monolayer HfS2 on NiSi2(111)
functional: ML-r2SCAN+rVV10
work per unit area to rigidly separate the interface: 0.5 J m-2

vanadium (110)/ML bismuth oxychloride contact
functional: ML-r2SCAN+rVV10
work per unit area to rigidly separate the interface: 2.6 J m-2

nickel disilicide (111)/ML hafnium diselenide contact
functional: ML-r2SCAN+rVV10
work per unit area to rigidly separate the interface: 0.6 J m-2

silver (110)/ML tin diselenide contact
functional: ML-r2SCAN+rVV10
work per unit area to rigidly separate the interface: 1.1 J m-2